ML estimates for real and hypothetical materials:

crystal & space group & system & functional & remark & result \\
\hline
Ti6C5 & C2/m & (131) surface & ML-RPBE & - & CO adsorption energy (RPBE) -2.7 eV \\
Sr$_{6}$Mg$_{3}$Ni$_{2}$Ir & #51 & Mg_Ir + Ir_Mg antisite pair, charge: 0 & ML-r²SCAN & - & total energy change on exchanging the positions of two nearby atoms 1.0 eV \\
MoFePt$_{2}$(102) surface & #123 & - & an ML model of the study of adsorption in HSE06+D4 (starting from r²SCAN's structures) & - & energy change on carbon adsorption using the HSE06 hybrid functional with Grimme's D4 dispersion 2.1 eV \\
YGa7Se20 & Cm & (010) surface & ML-r²SCAN+rVV10 & - & surface formation energy 0.4 J m-2 \\
Ba3AlGaO6 & P21 & - & ML-r²SCAN+rVV10 & - & formation energy from the elements -2.9 eV atom⁻¹ \\
BaTiO$_{3}$/BiSc$_{0.5}$Lu$_{0.5}$O$_{3}$ (substrate: KTa$_{0.5}$Nb$_{0.5}$O$_{3}$(001)) & - & - & an ML model of a dielectric-dependent hybrid+SOC & this method failed a lab check & barrier height for electrons going from BaTiO$_{3}$ to BiSc$_{0.5}$Lu$_{0.5}$O$_{3}$ 1.2 eV \\
Y$_{2}$ZrGeO$_{2}$ & #11 & - & ML-r²SCAN & - & formation energy from the elements -2.4 eV atom⁻¹ \\
CaSiO$_{3}$ & #2 & F-on-O substitution & ML-HSE & further charges may be stable & (+/0) charge transition level above the VBM 5.2 eV \\
In$_{0.0625}$Al$_{0.0625}$Ga$_{0.875}$Sb/InPSb (Sb content 31.25%) (substrate: AlSb(110)) & - & - & ML-HSE06+SOC & this method failed a lab check & barrier height for holes going from In$_{0.0625}$Al$_{0.0625}$Ga$_{0.875}$Sb to InP$_{0.6875}$Sb$_{0.3125}$ 0.4 eV \\
Ge$_{6}$Bi$_{25}$As$_{4}$ & #164 & - & ML-r²SCAN+rVV10 & - & modulus of rigidity 17 GPa \\
Ga$_{5}$Te$_{3}$Sb$_{3}$ & #25 & - & ML-HSE06 with spin-orbit coupling where it matters, over all directions & - & conduction-band effective mass 0.14 m₀ \\
Pb$_{4}$Te$_{5}$ & #12 & - & ML-r²SCAN+rVV10 & - & modulus of rigidity 15 GPa \\
MoNiIr & #11 & - & ML-r²SCAN & - & modulus of rigidity 127 GPa \\
film of Hf$_{3}$Ge$_{2}$(100) on GeSe(100) & - & - & ML-r²SCAN+rVV10 & this method failed a lab check & work of separation 2.2 J m-2 \\
TaMnCuS$_{6}$F$_{10}$ & #2 & - & ML-r²SCAN+rVV10 & - & conduction-band effective mass 16 m₀ \\
non-crystalline Al$_{0.55}$B$_{0.21}$Ge$_{0.16}$Sr$_{0.08}$O$_{1.54}$ & - & - & ML-r²SCAN & a learned potential made the glass & static dielectric constant 8 \\